Output of a DFT surrogate (not calculations)

TlPb2As2 (R-3m, No. 166) by ML-r2SCAN meta-GGA -> volume-specific absorption cross-section σ_abs/V of a small sphere in H₂O (400–700 nm) 9.2 μm²/μm³
Ti2IrSn (I4/mmm) by ML-r2SCAN meta-GGA -> volume-specific absorption cross-section σ_abs/V of a small sphere in H₂O (400–700 nm) 11.8 μm²/μm³
BaSrMn10Au2 (Imm2, No. 44) by ML-r2SCAN meta-GGA -> volume-specific absorption cross-section σ_abs/V of a small sphere in H₂O (400–700 nm) 17.4 μm²/μm³
Ba2Ag6P5 (I4/mmm, No. 139) by ML-r2SCAN meta-GGA -> volume-specific absorption cross-section σ_abs/V of a small sphere in H₂O (400–700 nm) 11.4 μm²/μm³
YbPtSi4 (Cmcm, No. 63) by ML-r2SCAN meta-GGA -> volume-specific absorption cross-section σ_abs/V of a small sphere in H₂O (400–700 nm) 12.0 μm²/μm³
La4Pu2PTe (P2/m, No. 10) by ML-r2SCAN+rVV10 -> volume-specific absorption cross-section σ_abs/V of a small sphere in H₂O (400–700 nm) 19.3 μm²/μm³
YPt2In2 (P21/m, No. 11) by ML-r2SCAN+rVV10 -> volume-specific absorption cross-section σ_abs/V of a small sphere in H₂O (400–700 nm) 16.2 μm²/μm³
Au2GeSi (Pmn21) by ML-r2SCAN meta-GGA -> volume-specific absorption cross-section σ_abs/V of a small sphere in H₂O (400–700 nm) 11.5 μm²/μm³
Ca2Ru4AlSn3 (P-4m2, No. 115) by ML-r2SCAN meta-GGA -> volume-specific absorption cross-section σ_abs/V of a small sphere in H₂O (400–700 nm) 21.2 μm²/μm³
MgZr2Au (P4/mmm) by ML-r2SCAN meta-GGA -> volume-specific absorption cross-section σ_abs/V of a small sphere in H₂O (400–700 nm) 18.2 μm²/μm³
Zn3Bi2Sb2 (C2/m, No. 12) by ML-r2SCAN meta-GGA -> volume-specific absorption cross-section σ_abs/V of a small sphere in H₂O (400–700 nm) 9.9 μm²/μm³
Nb6NiIr (Pm-3) by ML-r2SCAN meta-GGA -> volume-specific absorption cross-section σ_abs/V of a small sphere in H₂O (400–700 nm) 9.5 μm²/μm³